Estimates, from a fitted model

ML-estimated Debye characteristic temperature [K]:
Al4RhYGe2 is 399
As0.6P0.4 is 258
Al2Ti3 is 488
InLu is 179
Ru2FeP2 is 421
tetragonal TaSe2Ga4 (space group I4/mmm, #139) is 230
LiBi2 is 125
Pd2CuTe2 is 200